A fitted model's guesses.

compound & space group & case & functional & remark & valence band maximum below the vacuum level [eV] \\
\hline
YBi7Ge8Te20 & P3m1 & (11-20) surface & ML-r2SCAN+rVV10 & - & 4.93 \\
Ca(OH)$_2$-II & - & (001) surface & ML-DFT (r2SCAN) & - & 5.34 \\
TlGaS$_3$ & Pnma & (001) surface & ML-DFT (PBEsol) & - & 5.81 \\
TlCuMnS2(111) surface & P42/m, tetragonal & - & ML-r2SCAN+rVV10 & - & 4.57 \\
Pb8Zr7TcO23F & P1 & (001) surface & ML-DFT (r2SCAN) & - & 3.99 \\
ErInO$_3$ & Pnma & (121) surface & ML-DFT (r2SCAN) & 4f levels left out & 6.32 \\
Li$_3$Cd$_2$NbO$_6$ & Fddd & (011) surface & ML-DFT (r2SCAN) & - & 5.42 \\
beta-KBiSe$_2$ & - & (10-14) surface & ML-r2SCAN+rVV10 & - & 4.80 \\